Rough figures, taken from calculations and perturbed at random.

The value we adopt for the approximate r2SCAN upper bound on the migration barrier (within the (0 0 1) plane) of interstitial As (As(i)) diffusion in InGaZnO4 (P2/m, no. 10, ordered crystalline, charge state +3) is about 1.4 eV.
The approximate r2SCAN prediction for the upper bound on the migration barrier (within the (0 0 1) plane) of interstitial H (H(i)) diffusion in Ga2O3 (C2/m, no. 12, β-phase, charge state +1) is about 1.08 eV.
We report the approximate r2SCAN upper bound on the migration barrier (in all three dimensions) for interstitial Fe (Fe(i)) diffusion in ZnO (charge state +2, unpaired electrons: 4) as about 0.5 eV.
When interstitial Ti (Ti(i)) diffusion in HfSiO4 (I41/amd, no. 141, zircon-type, charge state +2, unpaired electrons: 2) is treated with approximate r2SCAN, the upper bound on the migration barrier (in all three dimensions) is about 2.85 eV.
The approximate r2SCAN functional places the upper bound on the migration barrier (in all three dimensions) for interstitial vanadium diffusion in La2O3 (P-3m1, no. 164, hexagonal, charge state +2, unpaired electrons: 3) (remark: The lowest form's or the saddle's largest moves, in the smaller cell and then in HSE06, add up to over 0.8 Å, so HSE06's value is less sure) at about 2.72 eV.
For interstitial Zn (Zn(i)) diffusion in Ga2O3 (C2/m, no. 12, β-phase, charge state +2), the upper bound on the migration barrier (in all three dimensions) at the approximate r2SCAN level of theory is about 1.3 eV.
For the upper bound on the migration barrier (in all three dimensions) of interstitial Ru (Ru(i)) diffusion in BeO (P63mc, no. 186, wurtzite, charge state +1, unpaired electrons: 1), approximate r2SCAN yields 1.80 eV.
Entry for interstitial C (C(i)) diffusion in HfO2 (Pca21, no. 29, polar orthorhombic, charge state +4): approximate r2SCAN upper bound on the migration barrier (within the (0 1 0) plane) = about 1.77 eV.
For C migration by the interstitial mechanism in Ga2O3 (C2/m, β-phase, charge +4), the approximate r2SCAN upper bound on the migration barrier (within the (0 0 1) plane) is about 1.7 eV.
Estimated upper bound on the migration barrier (in all three dimensions) for diffusion of Ga-site Ti via Ga vacancies in Ga2O3 (C2/m, no. 12, β-phase, charge state -2) (approximate r2SCAN): 3.80 eV.
Going by approximate r2SCAN, the upper bound on the migration barrier (in all three dimensions) for diffusion of C-site N via C vacancies in SiC (P63mc, no. 186, 4H, charge state +2, unpaired electrons: 1) should be 4.86 eV.
For the upper bound on the migration barrier (in all three dimensions) of Pt migration by the interstitial mechanism in LiTaO3 (R3c, rhombohedral, charge 0), approximate r2SCAN yields 0.95 eV.
Estimated upper bound on the migration barrier (in all three dimensions) for Pd migration by the interstitial mechanism in HfSiO4 (I41/amd, zircon-type, charge 0) (approximate r2SCAN): 2.1 eV.
